ML estimates for real and hypothetical materials (not first-principles results)

Calculations on I4/mmm Y₂BiO₂(001)/P4̄m2 AlInAs₂(100) [zincblende (110)] with ML-r2SCAN+rVV10 with HSE06 band edges (remark: this method failed a lab check) yield an n-type Schottky barrier height of 0.6 eV. With ML-r2SCAN+rVV10 with HSE06 band edges, we obtain for P6/mmm YB2(11-20) on F-43m BN(110) (remark: this method failed a lab check) an n-type Schottky barrier height of 2.6 eV. Calculations on Fm3̄m HoTe(100)/P4̄m2 InGaP₂(112) [zincblende (110)] with ML-r2SCAN+rVV10 with HSE06 band edges (remark: this method failed a lab check; 4f levels left out) yield an n-type Schottky barrier height of 0.8 eV. With ML-r2SCAN+rVV10 with HSE06 band edges, we obtain for Fm3̄m Ag(100)/Pm3̄m Ca₃PN(100), coincidence cell 3 (remark: this method failed a lab check) an n-type Schottky barrier height of 1.4 eV.